Machine-learning estimates, not calculations

{"compound": "rutile germanium dioxide", "space_group": "P4₂/mnm, no. 136", "system": "defect pair of an interstitial nitrogen atom and an interstitial nickel atom", "method": "surrogate HSE", "remark": "shallow levels aren't counted", "charge-state transition level (4+/3+) under the CBM [eV]": 3.64}
{"compound": "corundum alumina", "space_group": "R3̄c, no. 167", "system": "iodine–vacancy pair moving on the oxygen sublattice, charge state -1", "method": "estimated r²SCAN", "migration barrier [eV]": 5.03}
{"compound": "Si2N2O", "space_group": "Cmc21", "system": "F on O's site next to Ni on Si's site", "method": "ML-predicted HSE", "Eb (positive = bound) for Fermi energy at the conduction band edge [eV]": -0.36}
{"compound": "rhombohedral perovskite lanthanum aluminate", "system": "defect pair of indium incorporated on the aluminum sublattice and an interstitial sodium atom", "method": "surrogate HSE", "remark": "shallow levels aren't counted", "charge-state transition level (2+/+) referenced to the VBM [eV]": 0.11}
{"compound": "wurtzite aluminum nitride", "space_group": "P6₃mc, no. 186", "system": "defect pair of sulfur incorporated on the nitrogen sublattice and an interstitial chlorine atom", "method": "ML-predicted HSE", "remark": "shallow levels aren't counted", "charge-state transition level (+/0) referenced to the VBM [eV]": 2.59}
{"compound": "bixbyite yttrium oxide", "space_group": "Ia3̄, no. 206", "system": "interstitial vanadium diffusion, charge state +5", "method": "estimated HSE", "migration barrier [eV]": 1.85}
{"compound": "rutile titanium dioxide", "system": "defect pair of carbon incorporated on the oxygen sublattice and fluorine incorporated on the oxygen sublattice", "method": "ML-estimated HSE", "Eb (positive = bound) for (C_O-F_O)⁷⁺ from C_O⁶⁺ + F_O⁺ [eV]": -0.19}
{"compound": "rutile tin dioxide", "space_group": "P4₂/mnm, no. 136", "system": "defect pair of sodium incorporated on the tin sublattice and antimony incorporated on the tin sublattice", "method": "estimated HSE", "Eb (positive = bound) for (Na_Sn-Sb_Sn)⁻ from Na_Sn²⁻ + Sb_Sn⁺ [eV]": 1.15}
{"compound": "beta-silicon nitride", "space_group": "P6₃/m, no. 176", "system": "defect pair of an interstitial chromium atom and an interstitial oxygen atom", "method": "surrogate HSE", "remark": "shallow levels aren't counted", "charge-state transition level (2+/+) referenced to the VBM [eV]": 0.95}
{"compound": "monoclinic zirconia", "system": "defect pair of hafnium incorporated on the zirconium sublattice and an interstitial cobalt atom", "method": "ML-estimated HSE", "remark": "shallow levels aren't counted", "charge-state transition level (3+/2+) under the CBM [eV]": 4.01}
{"compound": "zinc-blende ZnSe", "space_group": "F4̄3m, no. 216", "system": "defect pair of an interstitial fluorine atom and an interstitial nitrogen atom", "method": "ML-estimated HSE", "Eb (positive = bound) for Fermi energy at mid-gap [eV]": 0.26}
{"compound": "4H-silicon carbide", "system": "defect pair of scandium incorporated on the silicon sublattice and an interstitial potassium atom", "method": "surrogate HSE", "remark": "shallow levels aren't counted", "charge-state transition level (+/0) referenced to the VBM [eV]": 0.15}